Every entry in this file is a machine-learned estimate of what the listed functional would return, not a calculated or measured result. Some random noise has been added.

According to ML-estimated HSE06, the binding energy of the complex for neutral pair from neutral constituents (energy cost of separating the pair) for a Sb–Sn defect pair (Sb_C–Sn_Si) in 4H-SiC equals 0.1 eV.
Within the ML-estimated HSE06 approximation, the binding energy of the complex for neutral defects (positive = bound) for Te_S–As_Zn in cubic ZnS takes the value 0.9 eV.
Next is the bromine-manganese pair (Br_O–Mn_i) in hexagonal La2O3 (P-3m1), where ML-estimated HSE06 puts the binding energy (positive if they attract) (between neutral defects) at -0.70 eV.
Q: What is the ML-estimated HSE06 binding energy (positive if they attract) (between neutral defects) for a pair made of hafnium in an interstitial position and a vanadium atom occupying a silicon lattice site in zircon (ZrSiO4)? A: about 2.1 eV.
What does ML-estimated HSE06 give for the binding energy of the complex for neutral pair from neutral constituents (isolated defects minus complex) of the Au–F complex (Auᵢ–Fᵢ) in tetragonal strontium titanium oxide? 1.2 eV.
Note on As on Se's site next to interstitial C in zinc-blende ZnSe (F-43m): pairing energy (neutral pair from neutral constituents, > 0 is attractive) with ML-estimated HSE06 is 2.4 eV.
Entry for Sb on Zr's site next to interstitial vanadium in monoclinic ZrO2 (P21/c): ML-estimated HSE06 E_bind (positive means attraction) for neutral pair from neutral constituents = about 1.6 eV.
For the As-N pair (As_{Sb}–Nᵢ) in GaSb-I, the ML-estimated HSE06 pairing energy (isolated defects minus complex) for neutral pair from neutral constituents is 0.87 eV.
According to ML-estimated HSE06, the pair binding energy for neutral defects (isolated defects minus complex) for Zrᵢ-C_{Hf} in monoclinic HfO₂ equals 5.1 eV.
Within the ML-estimated HSE06 approximation, the binding energy E_b for neutral pair from neutral constituents (energy cost of separating the pair) for Si_O–Fe_i in α-tin monoxide (P4/nmm, tetragonal) takes the value about 1.5 eV.
When Si on O's site next to interstitial Ag in bixbyite In2O3 (Ia-3) is treated with ML-estimated HSE06, the E$_b$ for neutral pair from neutral constituents (positive means attraction) is 1.4 eV.
For the Br_{O}–Au_{Ge} center in quartz-type GeO2, we find the ML-estimated HSE06 E_bind for neutral defects (energy cost of separating the pair) to be 4.8 eV.
The ML-estimated HSE06 value of the pairing energy (positive if bound) for neutral pair from neutral constituents for a vacancy of O next to Sb on Si's site in α-quartz SiO2 (P3221) is 3.48 eV.
Note on Na_Y–Be_Y in cubic yttrium oxide (Ia-3): binding energy (positive if they attract) (between neutral defects) with ML-estimated HSE06 is about -0.2 eV.
Result for Ga on La's site next to interstitial Ni in hexagonal La2O3 (P-3m1), ML-estimated HSE06 level, binding energy (positive if they attract) (between neutral defects): 1.4 eV.
Going by ML-estimated HSE06, the binding energy (positive if they attract) (between neutral defects) for a fluorine–germanium defect pair (FO–GeSn) in tetragonal SnO should be 0.3 eV.
The ML-estimated HSE06 result for the E_bind (neutral defects, energy released on pairing) of cobalt at the boron position next to cobalt at an interstitial site in cubic BAs is 1.8 eV.
